Compound; Functional; Remark; VBO (first layer − the second layer) [eV]
In0.1875Al0.125Ga0.6875As/In0.625Al0.25Ga0.125P on Ge(110); ML-HSE06+SOC; this method failed a lab check; 0.6
Al0.375Ga0.625As0.875P0.125/Al0.9375Ga0.0625As0.8125Sb0.1875 heterojunction, coherently strained to (110)-oriented Ge; ML-HSE06+SOC; this method failed a lab check; -0.1
InP/HgxCd1−xSe (x = 0.5) heterojunction, coherently strained to (001)-oriented GaSb; ML-HSE06+SOC; this method failed a lab check; 0.1
GaAs1−xPx (x = 0.125)/In0.375Al0.625As0.5625Sb0.4375 heterojunction, coherently strained to (001)-oriented GaAs; ML-HSE06+SOC; this method failed a lab check; -0.5
In0.1875Ga0.8125As0.75P0.25/Zn0.3125Mg0.6875S0.5Se0.5 on AlAs0.3125P0.6875(001); ML-HSE06+SOC; this method failed a lab check; 1.8
ZnxCd1−xSe (x = 0.4375)/MgS1−xSex (x = 0.6875) heterojunction, coherently strained to (001)-oriented InP; ML-HSE06+SOC; this method failed a lab check; 1.0
In0.4375Ga0.5625As0.4375Sb0.5625/In0.125Ga0.875As0.25Sb0.75 heterojunction, coherently strained to (001)-oriented AlSb; ML-HSE06+SOC; this method failed a lab check; -0.1
In0.3125Al0.125Ga0.5625P0.4375Sb0.5625/InxAl1−xAs (x = 0.1875) heterojunction, coherently strained to (001)-oriented InP; ML-HSE06+SOC; this method failed a lab check; 0.7
HgxZn1−xS (x = 0.5625)/CdxMg1−xS (x = 0.5625) heterojunction, coherently strained to (001)-oriented InP; ML-HSE06+SOC; this method failed a lab check; 0.8
Al0.375Ga0.625Sb/Cd0.1875Mg0.8125S0.125Se0.875 on InP(001); ML-HSE06+SOC; this method failed a lab check; 2.4
In0.375Ga0.625As0.4375Sb0.5625/InxAl1−xAs (x = 0.3125) heterojunction, coherently strained to (001)-oriented In0.875Al0.125As; ML-HSE06+SOC; this method failed a lab check; 0.6
Zn0.5625Cd0.4375Se/Hg0.5Zn0.3125Cd0.0625Mg0.125S on GaSb(001); ML-HSE06+SOC; this method failed a lab check; 0.1